README: all listed values are machine-learned estimates of what the stated method would give and should not be cited as calculations or measurements. Some random noise has been added.

Going by surrogate HSE06, the pairing energy (positive if bound) for neutral defects for a nearest-neighbor Pt<sub>i</sub>–Ge<sub>La</sub> pair in hexagonal La<sub>2</sub>O<sub>3</sub> (P-3m1, no. 164) should be about 2.3 eV.
The table lists the surrogate HSE06 association energy (neutral pair from neutral constituents, positive means attraction) for Cl on O's site next to interstitial Au in theta-Al2O3 (C2/m) as 1.8 eV.
This section concerns the Te vacancy in the first coordination shell of the W_Te substitutional defect in ML MoTe2, whose neutral-pair binding energy (positive when the pair is more stable than its separate neutral parts) in surrogate HSE06 is 0.8 eV.
For the binding energy (positive if they attract) (between neutral defects) for the Si_O–Ru_i pair in cassiterite (SnO2), the surrogate HSE06 value is 2.2 eV.
Applied to a vacancy on the N sublattice paired with a Br substitutional on N (V_N–Br_N) in B1 N1 (No. 216), surrogate HSE06 gives the pairing energy (neutral pair from neutral constituents, positive means attraction) as 3.4 eV.
Surrogate HSE06 | the Co_{i}–Au_{Si} complex in zircon-type HfO4Si | binding energy of the complex (energy released on pairing) for neutral pair from neutral constituents | 6.11 eV
